## Ti3TaZn2 (Pmmm, #47)
ML-DFT-r2SCAN results
volume per atom: 16 Å³/atom

## LaZrGe2Sb2 (P4mm, #99)
ML-DFT-r2SCAN results
ρ_calc: 7.1 g/cm^3